# Machine-learning estimates for possibly hypothetical materials (not calculations)

ML-DFT (r2SCAN) run on CaH₂ (calcium hydride) (space group Pnma, no. 62) finished: hole polaron effective mass = 2.55 m_e